Rough figures, taken from calculations and perturbed at random

quartz-type GeO2, single Hf atom replacing Ge as a nearest neighbour of one Si atom in place of a host Ge atom | approximate HSE06 | thermodynamic charge transition level (+1/0) from the valence band -0.15 eV
monoclinic HfO2, complex of niobium on the hafnium site and the oxygen vacancy | approximate HSE06 | binding energy (positive if they attract) (Nb_Hf(0) + v_O(0) → Nb_Hf–v_O(0)) 0.55 eV
fluorite-type CoSi2, Ga_Co bound to a nearest-neighbour Co vacancy | approximate r2SCAN | migration barrier (in all three dimensions) 3.28 eV
La2O3 (P-3m1), migration of interstitial Li, hexagonal, charge +1 | approximate r2SCAN (remark: The lowest form's or the saddle's largest moves, in the smaller cell and then in HSE06, add up to over 0.8 Å, so HSE06's value is less sure) | long-range migration barrier (within the (0 0 1) plane) 0.44 eV
4H-SiC (P63mc), O interstitial beside Mg replacing a Si atom | approximate HSE06 | complex binding energy with E_F at the conduction band's bottom -0.91 eV
Al2O3, Cr_int in the 0 charge state, θ-phase, unpaired electrons: 4 | approximate r2SCAN | migration barrier (along [0 1 0]) 0.02 eV
ZB InP, nearest-neighbor pair of a P vacancy and a vacant In site | approximate HSE06 | ε(+1/0) measured down from the conduction band edge 1.57 eV
bixbyite In2O3, Ga on In's site next to a vacancy of In | approximate HSE06 | binding energy (positive if they attract) (Fermi level at the conduction band's bottom) -0.15 eV